None of the values below was calculated or measured; each is a machine-learned estimate of what the named method would yield. Some random noise has been added.

Here the complex binding energy (neutral pair from neutral constituents, positive means attraction) for the complex formed by substitutional vanadium and interstitial Ag in cubic diamond (carbon) is given by ML-estimated HSE06 as 5.60 eV.
Evaluating the binding energy (positive if they attract) (between neutral defects) for the (Sb(Ga) + Pd(Ga)) complex in gallium(III) phosphide (GaP) with ML-estimated HSE06 gives 1.5 eV.
Result for the Na-Nb pair (Na_{i}–Nb_{i}) in monoclinic gallium sesquioxide, ML-estimated HSE06 level, pair binding energy (neutral pair from neutral constituents, energy cost of separating the pair): -0.1 eV.
With ML-estimated HSE06, the binding energy (positive if they attract) (between neutral defects) for a defect pair of Hf in an interstitial position and Si substituting for N (Hf_i–Si_N) in wurtzite aluminium nitride is 5.13 eV.
For the association energy (positive means attraction) for neutral defects of beryllium on the lanthanum site paired with the sulfur interstitial (Be_La–Sᵢ) in A-La₂O₃, ML-estimated HSE06 yields about 1.7 eV.
For W on N's site next to interstitial Ta in Si2N2O (Cmc21), ML-estimated HSE06 gives the binding energy E_b (positive if bound) for neutral pair from neutral constituents as 4.4 eV.
